These calculated values have been blurred a little, so none is exact

{"compound": "4H-SiC", "system": "P_Si–C_i pair", "method": "approximate HSE06", "binding energy (positive if they attract) (P_Si(+1) + C_i(-2) → P_Si–C_i(-1)) [eV]": 2.29}
{"compound": "alpha-quartz GeO2", "space_group": "P3121, No. 152", "system": "Hf_Ge–Si_Ge pair", "method": "approximate HSE06", "binding energy (positive if they attract) (between neutral defects) [eV]": 0}
{"compound": "monoclinic HfO2", "system": "Ti_Hf–Vac_Hf pair", "method": "approximate HSE06", "remark": "Ti_Hf–v_Hf(-4) may not be converged; Ti_Hf–v_Hf can rearrange into a lower defect; v_Hf(-4) may not be converged", "binding energy (positive if they attract) (Ti_Hf(0) + v_Hf(-4) → Ti_Hf–v_Hf(-4)) [eV]": 1.17}
{"compound": "HfZrO4", "space_group": "Pc, No. 7", "system": "W_Hf–Vac_Hf pair, an ordered alloy", "method": "approximate HSE06", "remark": "W_Hf–v_Hf can rearrange into a lower defect; v_Hf(0) can rearrange into a lower defect; the host may rearrange around v_Hf(0); v_Hf can rearrange into a lower defect; a level of W_Hf–v_Hf may be missing", "binding energy (positive if they attract) (between neutral defects) [eV]": 4.29}
{"compound": "wurtzite GaN", "space_group": "P63mc", "system": "O on N's site next to a vacancy of N", "method": "approximate HSE06", "binding energy (positive if they attract) (O_N(+1) + v_N(+3) → O_N–v_N(+4)) [eV]": -1.25}
{"compound": "quartz (SiO2)", "space_group": "P3221, No. 154", "system": "C_Si–Li_i pair", "method": "approximate HSE06", "remark": "C_Si–Li_i can rearrange into a lower defect", "binding energy (positive if they attract) (between neutral defects) [eV]": 1.66}
{"compound": "α-Al2O3", "space_group": "R-3c", "system": "Cl on O's site next to La on Al's site", "method": "approximate HSE06", "remark": "Cl_O–La_Al(-1) has rearranged away from the named sites; the host may rearrange around Cl_O–La_Al(-1); the host may rearrange around Cl_O(-1)", "binding energy (positive if they attract) (Cl_O(-1) + La_Al(0) → Cl_O–La_Al(-1)) [eV]": 0.7}